Predictions of a model fitted to DFT (not simulated directly)

ML-r2SCAN run on Re3IrSi4 (space group No. 146) finished: elastic anisotropy index Aᵁ = 0.244